Within ML-HSE06, K7Rb16NaSb8Se32 in I-42m is found to have an electronic permittivity of 4.09.
The (101) surface of Ag3CuS2 in I41/amd (from the bulk band edges) was studied in ML-r2SCAN+rVV10, where its ionization potential equals 5.27 eV.
Within ML-r2SCAN+rVV10 with HSE06 band edges, the cubic FeCo(110)/orthorhombic BaGeO3(001) interface (remark: this method failed a lab check) is found to have an electron barrier of 0.82 eV.
Within ML-r2SCAN+rVV10, Pd2AgH in Cmcm is found to have a shear modulus of 40.7 GPa.
Within ML-r2SCAN+rVV10, C15H10CdO6 in P2_1 is found to have a hole mass of 7.1 m_e.
Within ML-r2SCAN, Mg2Zn9Hg4Te3S12 in R3m is found to have a mean lattice thermal conductivity with one isotope of each element at 300 K by the Boltzmann equation in r2SCAN of 2.27 W/(m K).
Bi(CO3)F in P-62m was studied in ML-HSE06, where its estimated band gap equals 4.84 eV.
the Bi2TiWO8 (110) surface in P222_1 (from the bulk band edges) was studied in ML-HSE06, where its ionization potential equals 6.99 eV.
Y3LuMg2O8 in P-1 (at a temperature of 300 K) was studied in ML-r2SCAN, where its isotopically pure lattice thermal conductivity equals 5.1 W/(m K).
CaBr2·2H2O in Immm was studied in ML-r2SCAN+rVV10, where its mean electron mass equals 0.39 electron masses.
Within ML-r2SCAN with HSE06 band edges, Si replacing Ga in Ba2ZnGa2P4 in P6_3mc (growth conditions most conducive to defect formation) (remark: further charges may be stable) is found to have a formation energy with Fermi level in mid gap of 0.32 eV.
A neutral Se vacancy in Ag2HgSnTeSe3 in Cm (Se-rich conditions) was studied in ML-r2SCAN+rVV10, where its defect formation energy equals 1.37 eV.
Within ML-r2SCAN+rVV10 with HSE06 band edges, the hexagonal Hf(10-11)/hexagonal SrP(10-10) interface (remark: this method failed a lab check) is found to have an electron barrier of 0.12 eV.
Within ML-r2SCAN, Ti(SeO3)2 in P2_1/c is found to have a mean lattice thermal conductivity with one isotope of each element at 300 K by the Boltzmann equation in r2SCAN of 1.56 W/(m K).
Within an ML model of a dielectric-dependent hybrid+SOC, Ba0.5Sr0.5HfO3/SrSnO3 on SrZrO3(001) (remark: this method failed a lab check) is found to have a hole barrier from the first layer into the second of 0.11 eV.
Ta4NiP in I422 was studied in ML-r2SCAN, where its bulk modulus equals 244 GPa.